Calculated results with some random noise added

With approximate HSE06, we obtain for the Al–O complex (Al(Ge)–O(i)) in diamond-cubic germanium an E_b (neutral defects, positive = bound) of 0.39 eV.
Calculations on the vacancy–H complex (V(B)–H(i)) in zinc-blende boron arsenide with approximate HSE06 yield an E_b (Fermi energy at the conduction band edge, positive = bound) of 1.79 eV.
With approximate HSE06, we obtain for the N–H complex (N(C)–H(i)) in zinc-blende silicon carbide an E_b (Fermi energy at mid-gap, positive = bound) of -0.38 eV.
Calculations on the N–F complex (N(O)–F(i)) in monoclinic zirconia with approximate HSE06 (remark: N_O–F_i(+6) can rearrange into a lower defect; the host may rearrange around N_O–F_i(+6); N_O–F_i(+6) may not be converged; N_O–F_i can rearrange into a lower defect; F_i(+1) can rearrange into a lower defect; F_i can rearrange into a lower defect) yield an E_b (N(O) (q = +5) + F(i) (q = +1) -> (N(O)-F(i)) (q = +6), positive = bound) of 1.9 eV.